Machine-learning estimates, not calculations

Crystal  Functional  Remark  Work of separation [J/m²]
Ca2AsI (0001) on an InP (111)B substrate  surrogate r2SCAN+rVV10  -  0.27
LaRh2 (100) on a Sb2Te2Se (0001) substrate  surrogate r2SCAN+rVV10  this method failed a lab check: work of separation  1.57
YCo5 (11-21) on a CsH (100) substrate  surrogate r2SCAN+rVV10  this method failed a lab check: work of separation  1.1
La2O2S (0001) on a rhombohedral InSe (0001) substrate  surrogate r2SCAN+rVV10  -  0.39
TiRe (111) on an YNbO4 (010) substrate  surrogate r2SCAN+rVV10  this method failed a lab check: work of separation  1.59
V (110) on a LaScO3 (100) substrate  surrogate r2SCAN+rVV10  this method failed a lab check: work of separation  2.58
Cmcm YGe3(010) on Pnnm PtGe2(110)  surrogate r2SCAN+rVV10  -  2.34
Mo2GaC (0001) on a LaMg3 (111) substrate  surrogate r2SCAN+rVV10  -  3.38